Estimates for ideal, clean interfaces

ML-predicted r²SCAN+rVV10 gives P42/mnm TiO2(101) on P-3m1 MgO2H2(0001) a work of separation of 0.45 J/m².
ML-predicted r²SCAN+rVV10 predicts that a film of Ru₅Si₃(100) (Pbam) on Pt(110) (Fm3̄m) has a work of separation of 4.78 J/m².
ML-predicted r²SCAN+rVV10 gives a film of BeO(112̄0) (P6₃mc) on BaSnF₆(112̄0) (R3̄) a work of separation of 0.55 J/m².
ML-predicted r²SCAN+rVV10 gives a film of YPt₂(111) (Fd3̄m) on Ca(100) (Fm3̄m) a work of separation of 2.5 J/m².
ML-predicted r²SCAN+rVV10 predicts that P-6m2 WC(10-10) on Pbca ZnSb(010) (remark: this method failed a lab check: work of separation) has a work of separation of 1.62 J/m².
ML-predicted r²SCAN+rVV10 predicts that a film of TaS₂(0001) (P6₃/mmc) on Cu₂ZnGeTe₄(001) (I4̄) (remark: this method failed a lab check: work of separation) has a work of separation of 0.42 J/m².
ML-predicted r²SCAN+rVV10 predicts that a film of Ir₂P(110) (Fm3̄m) on Ag(110) (Fm3̄m) has a work of separation of 2.72 J/m².
ML-predicted r²SCAN+rVV10 gives a film of Ga(100) (Cmce) on GaSb(111)A (F4̄3m) (remark: this method failed a lab check: work of separation) a work of separation of 1.15 J/m².
ML-predicted r²SCAN+rVV10 gives Im-3m Ta(100) on I-4 BAsO4(100) (remark: this method failed a lab check: work of separation) a work of separation of 3.54 J/m².
ML-predicted r²SCAN+rVV10 gives a film of ZnRh₂O₄(110) (Fd3̄m) on BN(0001) (P6₃/mmc) a work of separation of 0.75 J/m².
ML-predicted r²SCAN+rVV10 gives a film of TiRe(111) (Pm3̄m) on In(101) (I4/mmm) a work of separation of 3.22 J/m².
ML-predicted r²SCAN+rVV10 predicts that a film of PrMg₂(100) (Fd3̄m) on PtCoO₂(112̄0) (R3̄m) has a work of separation of 3.68 J/m².